compound & symmetry & theory & result \\
\hline
SiGe2 & P6_222 & ML-r²SCAN & direction-averaged coefficient of linear thermal expansion (CLTE) at 300 K 7 10⁻⁶/K \\
Ca(O2)3 & C2/c & ML-r²SCAN & direction-averaged coefficient of linear thermal expansion (CLTE) at 300 K 35 10⁻⁶/K \\
PrZn2 & Cmmm & ML-r2SCAN, quasi-harmonic to first order & mean linear thermal expansion coefficient at 300 K from r2SCAN 17 10⁻⁶/K \\
K2Sn2Te3 & P2_13 & ML-r2SCAN, quasi-harmonic to first order & mean linear thermal expansion coefficient at 300 K from r2SCAN 30 10⁻⁶/K \\